According to ML-DFT-r2SCAN, the Ca3GeO5 (100) surface (P4/ncc, #130) (from the bulk band edges) has an ionization potential (IP) of 4.09 eV.

At the ML-DFT-r2SCAN level, the CuGeF6 (111) surface (P-1, #2) (from the bulk band edges) shows an ionization potential (IP) of 8.32 eV.

According to ML-DFT-HSE06, the BiSbSe3 (101) surface (P2_1/m, #11) (from the bulk band edges) has an ionization potential (IP) of 5.55 eV.

According to ML-DFT-r2SCAN, the BeB2C2 (101) surface (Pbcn, #60) (from the bulk band edges) has an ionization potential (IP) of 5.00 eV.

According to ML-DFT-r2SCAN, the (10-2) surface of Na2USe2O10 (C2/m) (from the bulk band edges) has an ionization potential (IP) of 8.08 eV.

At the ML-DFT-r2SCAN level, the AsOF (001) surface (P2_1/c, #14) (from the bulk band edges) shows an ionization potential (IP) of 6.73 eV.

According to ML-DFT-r2SCAN, the MgC2 (110) surface (P4_2/mnm, #136) (from the bulk band edges) has an ionization potential (IP) of 6.47 eV.

According to ML-DFT-r2SCAN, the Cs2PbGe (100) surface (Ibca, #73) (from the bulk band edges) has an ionization potential (IP) of 1.93 eV.

At the ML-DFT-HSE06 level, the (10-1) surface of TiO2 (P21/c) (from the bulk band edges) shows an ionization potential (IP) of 8.18 eV.

According to ML-DFT-r2SCAN, the Ca5SiO4(PO4)2 (010) surface (P2_12_12_1, #19) (from the bulk band edges) has an ionization potential (IP) of 5.90 eV.

At the ML-DFT-HSE06 level, the (100) surface of LaErS3 (Pnma) (from the bulk band edges) (remark: 4f levels left out) shows an ionization potential (IP) of 6.36 eV.

According to ML-DFT-r2SCAN, the AlAs (100) surface (F-43m, #216) (from the bulk band edges) has an ionization potential (IP) of 5.57 eV.

According to ML-DFT-r2SCAN, the Li2BaSnS4 (110) surface (I-42m, #121) (from the bulk band edges) has an ionization potential (IP) of 5.31 eV.

At the ML-DFT-HSE06 level, the pyrite-type ZnS2 (100) surface (from the bulk band edges) shows an ionization potential (IP) of 5.63 eV.

At the ML-DFT-r2SCAN level, the (110) surface of Sb2O5 (P41212) (from the bulk band edges) shows an ionization potential (IP) of 8.11 eV.

At the ML-DFT-r2SCAN level, the Ba5TaN5 (010) surface (Pbcm, #57) (from the bulk band edges) shows an ionization potential (IP) of 1.83 eV.

At the ML-DFT-HSE06 level, the Zn5SeS4 (11-20) surface (R3m, #160) (from the bulk band edges) shows an ionization potential (IP) of 6.32 eV.

According to ML-DFT-HSE06, the (101) surface of AgZnAsS3 (Cc) (from the bulk band edges) has an ionization potential (IP) of 6.34 eV.

At the ML-DFT-HSE06 level, the Sr4GeN4 (101) surface (C2, #5) (from the bulk band edges) shows an ionization potential (IP) of 2.67 eV.

At the ML-r2SCAN+U level, the (001) surface of Zn5Co2As2O13 (C2) (from the bulk band edges) shows an ionization potential (IP) of 6.76 eV.

According to ML-r2SCAN+rVV10, the NaZnAsSe3 (010) surface (Cmce, #64) (from the bulk band edges) has an ionization potential (IP) of 4.88 eV.

According to ML-DFT-r2SCAN, the Li2RhInS4 (012) surface (Pc, #7) (from the bulk band edges) has an ionization potential (IP) of 5.75 eV.

According to ML-DFT-r2SCAN, the (011) surface of Ca3Si4Se6 (P21/m) (from the bulk band edges) has an ionization potential (IP) of 4.39 eV.

At the ML-DFT-HSE06 level, the LiSrScO3 (001) surface (P2_1/c, #14) (from the bulk band edges) shows an ionization potential (IP) of 5.76 eV.

According to ML-DFT-r2SCAN, the (001) surface of CsNb(BrO4)2 (C2/m) (from the bulk band edges) has an ionization potential (IP) of 5.96 eV.

According to ML-DFT-HSE06, the (22-1) surface of Rb2WCl6 (C2/m) (from the bulk band edges) has an ionization potential (IP) of 6.13 eV.

According to ML-DFT-r2SCAN, the (100) surface of AgPd(SO4)2 (C2/m) (from the bulk band edges) has an ionization potential (IP) of 7.88 eV.

At the ML-DFT-HSE06 level, the CaV(AsO4)2 (001) surface (C2/m, #12) (from the bulk band edges) shows an ionization potential (IP) of 6.10 eV.

At the ML-DFT-HSE06 level, the (001) surface of B2SeS2 (P-4m2) (from the bulk band edges) shows an ionization potential (IP) of 5.99 eV.

According to ML-DFT-HSE06, the (001) surface of LiZn2GaS4 (I-42m) (from the bulk band edges) has an ionization potential (IP) of 6.42 eV.

According to ML-DFT-r2SCAN, the Rb2SnTe3 (101) surface (C2/c, #15) (from the bulk band edges) has an ionization potential (IP) of 4.61 eV.

According to ML-DFT-HSE06, the (011) surface of K2CoCOBr5 (Pnma) (from the bulk band edges) has an ionization potential (IP) of 6.94 eV.